Predictions of a model fitted to DFT for possibly hypothetical materials

Al3PdLa (I4mm), neutral Al vacancy, Al-rich / ML-DFT-r2SCAN / formation energy: 2.02 eV
SnCrCuS3 (Pnma), neutral Cr vacancy, Cr-rich / ML-r2SCAN+rVV10 / formation energy: 3.57 eV
LaBa2SbO6 (C2/m), neutral O vacancy, O-rich / ML-DFT-r2SCAN / formation energy: 4.69 eV
Ge2As2O7 (P-1), neutral O vacancy, O-rich / ML-DFT-r2SCAN / formation energy: 2.68 eV
Zn6Ti16SiC8N3 (Amm2), neutral C vacancy, C-rich / ML-DFT-r2SCAN / formation energy: 1.99 eV
C6H15N3O10P2 (P21), neutral P vacancy, P-rich / ML-DFT-r2SCAN / formation energy: 8.37 eV
GaZr4AsN2 (P-6m2), neutral As vacancy, As-rich / ML-DFT-r2SCAN / formation energy: 3.00 eV
NaNO3 (P4332), neutral O vacancy, O-rich / ML-DFT-r2SCAN / formation energy: 1.32 eV
SnMn2Ge (Pmmn), neutral Ge vacancy, Ge-rich / ML-DFT-r2SCAN / formation energy: 1.59 eV
Rb5SbO5 (C2), neutral O vacancy, O-rich / ML-DFT-r2SCAN / formation energy: 2.51 eV
Ba3MnZn3 (C2/m), neutral Zn vacancy, Zn-rich / ML-DFT-r2SCAN / formation energy: 0.46 eV
Mo3Ba4O7 (Fm-3m), neutral O vacancy, O-rich / ML-DFT-r2SCAN / formation energy: 5.56 eV